ML estimates for materials that may not exist

1. monoclinic Br2H8MnN4 (space group P2/c): ML-HSE06 electronic permittivity 2.93
2. monoclinic SrGa2O4 (strontium gallate) (space group P21/c), lanthanum-for-strontium substitution: ML-r2SCAN with HSE06 band edges (remark: further charges may be stable) transition level above valence band (+1/0) 4.70 eV